ML-r2SCAN+rVV10 predicts that P63/mmc PtSb(10-10) on P21/c ZnAs2(100) (remark: this method failed a lab check) has a work of separation of 0.8 J/m².
ML-r2SCAN+rVV10 gives trigonal MgAl₂C₂ (0001) covered by rhombohedral Bi₂GeTe₄ (0001) (remark: this method failed a lab check) a work of separation of 0.4 J/m².
ML-r2SCAN+rVV10 predicts that hexagonal AlN (112̄0) covered by tetragonal MnGa (101) (remark: this method failed a lab check) has a work of separation of 1.6 J/m².
ML-r2SCAN+rVV10 gives hexagonal MoSe₂ (0001) covered by hexagonal WN (101̄0) (remark: this method failed a lab check) a work of separation of 0.4 J/m².
ML-r2SCAN+rVV10 gives Fm-3m TiC(100) on P-3m1 PtSe2(0001) (remark: this method failed a lab check) a work of separation of 0.6 J/m².
ML-r2SCAN+rVV10 gives orthorhombic AlInN₂ (100) [wurtzite (11-20)] covered by cubic KMgH₃ (100) (remark: this method failed a lab check) a work of separation of 1.4 J/m².
ML-r2SCAN+rVV10 gives tetragonal TeO₂ (100) covered by hexagonal PtSb (101̄0), coincidence cell 2 (remark: this method failed a lab check) a work of separation of 0.3 J/m².
ML-r2SCAN+rVV10 gives rhombohedral Ca₂PI (101̄1) covered by tetragonal Sr₂Nb₅O₉ (001) (remark: this method failed a lab check) a work of separation of 0.8 J/m².
ML-r2SCAN+rVV10 gives orthorhombic LaFeO₃ (110) covered by tetragonal WSi₂ (001) (remark: this method failed a lab check) a work of separation of 2.0 J/m².
ML-r2SCAN+rVV10 predicts that orthorhombic InPO₄ (112) covered by cubic Ta (110) (remark: this method failed a lab check) has a work of separation of 2.8 J/m².
ML-r2SCAN+rVV10 predicts that orthorhombic Sr₂Ta₂O₇ (010) covered by cubic LiTl (110) (remark: this method failed a lab check) has a work of separation of 0.9 J/m².
ML-r2SCAN+rVV10 gives hexagonal MoTe₂ (0001) covered by monoclinic AlNbO₄ (001) (remark: this method failed a lab check) a work of separation of 0.3 J/m².
ML-r2SCAN+rVV10 predicts that orthorhombic InNbO₄ (011) covered by tetragonal AlInAs₂ (001) [zincblende (100)] (remark: this method failed a lab check) has a work of separation of 0.8 J/m².
ML-r2SCAN+rVV10 gives Fm-3m BaF2(110) on Pm-3m BaSnO3(100) (remark: this method failed a lab check) a work of separation of 1.1 J/m².
ML-r2SCAN+rVV10 gives tetragonal MnO₂ (100) covered by cubic KMgF₃ (110) (remark: this method failed a lab check) a work of separation of 1.5 J/m².
ML-r2SCAN+rVV10 predicts that cubic CaO (100) covered by hexagonal AlN (0001)A (remark: this method failed a lab check) has a work of separation of 2.0 J/m².
ML-r2SCAN+rVV10 predicts that cubic Mg₂Ge (111) covered by cubic Ag (110) (remark: this method failed a lab check) has a work of separation of 1.4 J/m².
ML-r2SCAN+rVV10 predicts that hexagonal MoSe₂ (0001) covered by monoclinic NdS₂ (011) (remark: this method failed a lab check) has a work of separation of 0.3 J/m².
ML-r2SCAN+rVV10 gives orthorhombic As₂O₅ (100) covered by cubic Ag (100) (remark: this method failed a lab check) a work of separation of 1.4 J/m².
ML-r2SCAN+rVV10 predicts that tetragonal CuGaS₂ (110) covered by cubic MgAu (110), coincidence cell 2 (remark: this method failed a lab check) has a work of separation of 1.1 J/m².
ML-r2SCAN+rVV10 predicts that tetragonal SrTiN₂ (001) covered by cubic Cu₂O (110) (remark: this method failed a lab check) has a work of separation of 1.9 J/m².
ML-r2SCAN+rVV10 gives orthorhombic CaZrO₃ (010) covered by orthorhombic Sb₂S₃ (100) (remark: this method failed a lab check) a work of separation of 0.6 J/m².
ML-r2SCAN+rVV10 predicts that orthorhombic Ge₂ON₂ (110) covered by rhombohedral LiRhO₂ (101̄4) (remark: this method failed a lab check) has a work of separation of 2.3 J/m².
ML-r2SCAN+rVV10 gives orthorhombic GeS (100) covered by monoclinic Pt₃Si (111̄) (remark: this method failed a lab check) a work of separation of 1.3 J/m².
ML-r2SCAN+rVV10 gives I4/mcm Fe2B(101) on P4/nmm TaMoN(001) (remark: this method failed a lab check) a work of separation of 2.7 J/m².
ML-r2SCAN+rVV10 gives hexagonal ScTe (101̄1) covered by rhombohedral Bi₂Se₃ (0001) (remark: this method failed a lab check) a work of separation of 1.6 J/m².
ML-r2SCAN+rVV10 gives orthorhombic CsPbBr₃ (010) covered by tetragonal CuMnAs (100) (remark: this method failed a lab check) a work of separation of 0.8 J/m².
ML-r2SCAN+rVV10 predicts that cubic YPt₃ (100) covered by cubic ZnS (110) (remark: this method failed a lab check) has a work of separation of 2.0 J/m².
ML-r2SCAN+rVV10 gives F-43m BP(110) on Fm-3m LaSb(100) (remark: this method failed a lab check) a work of separation of 1.0 J/m².
ML-r2SCAN+rVV10 predicts that hexagonal Nb₄AlC₃ (0001) covered by cubic TiRu (100) (remark: this method failed a lab check) has a work of separation of 4.8 J/m².
ML-r2SCAN+rVV10 predicts that cubic La₂Hf₂O₇ (110) covered by cubic Cs₂ZrCl₆ (110) (remark: this method failed a lab check) has a work of separation of 0.3 J/m².
ML-r2SCAN+rVV10 predicts that 4H SiC (0001)A covered by cubic VN (100) (remark: this method failed a lab check) has a work of separation of 3.2 J/m².